Machine-learning estimates, not calculations

Q: What does ML-predicted HSE06 give for Al on Cd's site next to F on Te's site in zinc-blende CdTe (F-43m)?
A: The pair binding energy for a Fermi level at the conduction band's bottom is 0.62 eV.

Task: estimate the ML-estimated HSE06 result for magnesium in place of one indium atom paired with a sodium atom at an interstitial site in crystalline InGaZnO4, with Ga and Zn ordered in rows.
Answer: binding energy evaluated at the valence band's top 0.1 eV